Neither calculated nor measured, every value below is a machine-learned model's estimate of what the named method would find. Some random noise has been added.

Going by ML-predicted r2SCAN, the relaxed interfacial work of separation for Nb(110)/rock salt-type MgO(001) with oxygen at a dose of 2.8e14 cm^-2 between film and substrate (remark: not checked against measurements) should be 0.6 J m⁻².
The ML-predicted r²SCAN+rVV10 number for the relaxed separation work of Ca(001) on Hf-terminated aluminium diboride-type HfB2(0001) with 4.3 atoms/nm² of carbon where the two meet (remark: this method has passed no lab check, and failed one on pairs that react) is about 2.3 J m⁻².
Density functional theory with ML-predicted HSE06 puts the E_bind (neutral pair from neutral constituents, isolated defects minus complex) for Ag on Ti's site next to La on Ti's site in rutile TiO2 (P42/mnm) at 0.3 eV.
The predicted relaxed adhesion energy (work per area to split the interface, minimized over which surface keeps the impurity) for the K(110)/rhombohedral perovskite-type LaAlO3(11-20) interface with phosphorus at 10.7 atoms per nm² (remark: this method failed a lab check: a work of adhesion's change between two substrates), using ML-predicted r²SCAN+rVV10, is 0.38 J m⁻².
[ML-predicted HSE06] The binding energy (positive if they attract) (between neutral defects) for the Sc-Bi pair (Sc$_{i}$–Bi$_{O}$) in zircon-type ZrSiO$_4$ is about 3.2 eV.
Estimated binding energy (positive if they attract) (between neutral defects) for the Pd_Ge-B_i associate in diamond-cubic Ge (Fd-3m, #227) (ML-predicted HSE06): about 2.9 eV.
With ML-predicted HSE06, the pairing energy (neutral defects, energy released on pairing) for an Al–W defect pair (Al_Ge–W_Si) in zinc-blende Si0.5Ge0.5 (No. 216, an ordered alloy) is 0.07 eV.
Note that the ML-predicted r²SCAN+rVV10 relaxed separation work (lower of the values for leaving the impurity on the film or on the substrate) for the Cu(001)-on-Sr-terminated cubic perovskite-type SrMoO3(001) interface carrying hydrogen at 1/2 monolayer coverage (remark: this method has passed no lab check, and failed one on pairs that react) is 1.17 J m⁻².
With ML-predicted r2SCAN, the dopant segregation energy for Pd5B2 on Si(001) with hafnium at an interstitial site at the interface (remark: an idealized interface) is -3.6 eV.
Note that the ML-predicted r²SCAN+rVV10 relaxed work of separation for the NiAl(110)/Si-terminated 312 MAX-type Ti3SiC2(0001) boundary decorated with carbon impurities at 1.0e15 cm⁻² (remark: this method has passed no lab check, and failed one on pairs that react) is 1.52 J m⁻².
System: a vacancy of Be next to Na on Be's site in wurtzite BeO (P63mc); functional: ML-predicted HSE06; association energy (> 0 is attractive) for neutral pair from neutral constituents: about 1.5 eV.
As for beryllium at the titanium position next to platinum at the titanium position (Be_Ti–Pt_Ti) in anatase TiO2 (I41/amd, #141), the binding energy for neutral pair from neutral constituents (isolated defects minus complex) with ML-predicted HSE06 comes out at 1.0 eV.
If ML-predicted r²SCAN+rVV10 is used for the CoAl(110)-on-ZrO2(-111) (baddeleyite type) interface carrying boron at 0.33 monolayer coverage (remark: this method failed a lab check: a work of adhesion's change between two substrates), the resulting separation energy per unit area (after relaxation, impurity kept on the side that minimizes the energy) is 1.71 J m⁻².
Going by ML-predicted HSE06, the pairing energy (neutral defects, positive if bound) for the cobalt–bromine complex (CoCd–BrTe) in zinc-blende cadmium telluride should be 0.19 eV.
What does ML-predicted HSE06 give for the binding energy of the complex for neutral defects (energy cost of separating the pair) of an O vacancy complexed with a Te-on-O substitution (V$_{O}$–Te$_{O}$) in monoclinic ZrHfO$_{4}$ (Pc, No. 7, ordered alloy)? 1.51 eV.
Estimated pairing energy for neutral defects (energy cost of separating the pair) for interstitial Ag next to interstitial N in diamond-cubic Ge (Fd-3m) (ML-predicted HSE06): 1.3 eV.
